# Estimates from a network trained on simulations for real and hypothetical materials (not simulated directly)

ML-LDA run on Pd14Sn15Zn12Ca2Na6 (P-42m) finished: formation energy = -0.41 eV per atom
ML-r2SCAN+U and HSE06 run on GeWO4 (Cmmm) finished: static dielectric constant = 17.2
ML-r2SCAN run on largely disordered Ti3Tl deposited on Al2O3 (remark: a learned potential made the glass) finished: unrelaxed work of separation = 2.90 J/m²
ML-r2SCAN+rVV10 with HSE06 band edges run on Bi2Te3 monolayer on a Nb(110) electrode (remark: this method failed a lab check) finished: electron barrier = -0.62 eV
ML-r2SCAN run on Cu2Ni2Ca3O12 (001) (P1) finished: surface energy = 0.60 J/m²
ML-PBEsol run on Zr5Y2Li3N9 (P6_3/mmc) finished: formation energy = -1.62 eV per atom
ML-r2SCAN+rVV10 with HSE06 band edges run on PbTiO3(110) (Pm-3m)/CuAlS2(101) (I-42d) junction finished: valence offset (film less substrate) = -1.68 eV
ML-r2SCAN run on Zr3Al2Ge (C2/c) finished: formation energy = -0.64 eV per atom
ML-r2SCAN run on ScIrTi (C2) finished: resistivity at 300 K = 111 μΩ cm
ML-r2SCAN with HSE06 band edges run on YGe deposited on α-Ga2O3(0001) (remark: this method failed a lab check) finished: electron barrier = 0.07 eV
ML-HSE06 run on CdAg2SiTeSe3 (Cm), N_{Se} defect (remark: further charges may be stable) finished: transition level above valence band (+1/0) = 0.01 eV
ML-HSE06 + spin-orbit coupling run on interface of Ga0.9375Al0.0625As with Al0.0625Ga0.9375P0.9375Sb0.0625 on GaP(110) (remark: this method failed a lab check) finished: hole barrier from the first layer into the second = 0.52 eV
ML-r2SCAN+rVV10 with HSE06 band edges run on Pmc21 AlGaN2(100) [wurtzite (11-20)] on Pm-3m CsCl(110) finished: valence offset (film less substrate) = 1.84 eV
ML-r2SCAN run on VCuAgCsTe4 (Ama2) (remark: without LO-TO splitting) finished: highest zone-center phonon frequency = 297 cm⁻¹
ML-HSE06 + spin-orbit coupling run on GaP/GaSb on In0.875Al0.125P(001) (remark: this method failed a lab check) finished: hole barrier from the first layer into the second = -0.97 eV
ML-r2SCAN run on Ca10Ti3In6Si4Pd (Cmce) finished: formation energy = -0.56 eV per atom
ML-r2SCANh run on Zn4Cd11MgTe16 (I-42m) finished: formation energy = -0.63 eV per atom
ML-r2SCAN run on Pt2Y2S7 (Fd-3m) finished: electronic permittivity by r2SCAN = 11.3
an ML model of a dielectric-dependent hybrid + spin-orbit coupling run on BiAlO3/LaGaO3 on LSAT(001) (remark: this method failed a lab check) finished: electron barrier from the first layer into the second = 2.10 eV
ML-r2SCAN run on Sn2Sr5O9 (P4_2/mnm) finished: mean linear thermal expansion at 300 K = 9.4 ppm/K
ML-HSE06 run on Li2Hf3O8 (P2_1/m) finished: static dielectric constant = 13.8
ML-r2SCAN+rVV10 with HSE06 band edges run on Fm-3m Ag(111) on P-62m SrAs(10-10) (remark: this method failed a lab check) finished: electron barrier = -0.02 eV
ML-r2SCAN+rVV10 run on P2H31C17ClO6F4 (P-1) finished: estimated band gap = 4.82 eV
ML-r2SCAN run on SrBrCl (F-43m) finished: electronic permittivity by r2SCAN = 2.95